ZrVSn2Se4S4 (C2/c) by ML-HSE06 → Δn 0.783